| Crystal | Symmetry | Method | Elastic stiffness constant C11 [GPa] |
|---|---|---|---|
| In4Sc3Y2 | P21/c, #14 | ML-r²SCAN | 122 |
| As6Ca2O24SbV3 | P1, #1 | ML-r2SCAN+U | 144 |
| La4PS2Te | P2/m, #10 | ML-r2SCAN+rVV10 | 129 |
| Ag7Al24In4Zn | P212121, #19 | ML-r²SCAN | 126 |